Within ML-r²SCAN+rVV10, Hg₂Cd₂ZnSr₂S₇ (space group P6₃) is found to have a hole mass of 1.47 m_e.
Within ML-r2SCAN, La₄Nd₄O₁₁F₂ (space group C2/c) is found to have a hole mass of 3.7 m_e.
C₅H₅SN₃ (space group P-1) was studied in ML-r²SCAN+rVV10, where its hole mass equals 5.3 m_e.
Within ML-r²SCAN+U+rVV10, VTlLiKCl₅ (space group P-1) is found to have a hole mass of 14.1 m_e.
K6I5Br (space group C2/m) was studied in ML-r²SCAN+rVV10, where its hole mass equals 2.49 m_e.
C₁₅H₁₂W₂O₃ (space group P2₁) was studied in ML-r²SCAN+rVV10, where its hole mass equals 12.6 m_e.
Sb₃NO₆ (space group Cmc2₁) was studied in ML-r²SCAN+rVV10, where its hole mass equals 3.3 m_e.
Within ML-r2SCAN, Dy₂YbLa₉S₁₈ (space group C222₁) is found to have a hole mass of 2.14 m_e.
Within ML-HSE06 with spin-orbit coupling where it matters, averaged at 300 K, over all directions, LiGa2VN4 (space group Pmn21) is found to have a mean hole mass in HSE06 of 1.40 mₑ.
Within ML-r2SCAN, Cu₂Nb₅SmCa₂O₁₈ (space group I4/mcm) is found to have a hole mass of 3.6 m_e.
Within ML-r²SCAN+rVV10, Pt₃P₂S₈ (space group P-3m1) is found to have a hole mass of 2.02 m_e.
Within ML-r²SCAN+U+rVV10, Mn₃CaBr₈ (space group R-3m) is found to have a hole mass of 2.45 m_e.
C₄H₂₀MnN₄Po₂ (space group C2/c) was studied in ML-r²SCAN+rVV10, where its hole mass equals 5.8 m_e.
Within ML-r²SCAN+rVV10, NiClF (space group P4/m) is found to have a hole mass of 2.52 m_e.
NiCaSb₂O₇ (space group P-1) was studied in ML-r²SCAN+U, where its hole mass equals 8.5 m_e.
La₂CaS₄ (space group Pnma) was studied in ML-r²SCAN, averaged at 300 K, over all directions, where its mean hole mass equals 1.39 mₑ.
Within ML-r2SCAN, Ho2O2(CN2) (space group P-3m1) is found to have a hole mass of 2.67 m_e.
Within ML-HSE06 with spin-orbit coupling where it matters, averaged at 300 K, over all directions, Bi₂Ag₂K₃Rb (space group Pm) is found to have a mean hole mass in HSE06 of 2.14 mₑ.
Within ML-r2SCAN, PuLi₂Ag₂O₄ (space group C2/m) is found to have a hole mass of 5.2 m_e.
ReFe₄BO₁₁ (space group P2/m) was studied in ML-r2SCAN, where its hole mass equals 2.70 m_e.
Within ML-r2SCAN, Na₃SeF (space group Pm-3m) is found to have a hole mass of 1.39 m_e.
Cu₆Sc₂La₂CaS₁₀ (space group P2₁) was studied in ML-r2SCAN, where its hole mass equals 1.30 m_e.
Within ML-r2SCAN, CrMn₂Y₁₂S₁₈O₃ (space group C2) is found to have a hole mass of 10.0 m_e.
Ca₂BN₂F (space group Pnma) was studied in ML-r2SCAN, where its hole mass equals 1.41 m_e.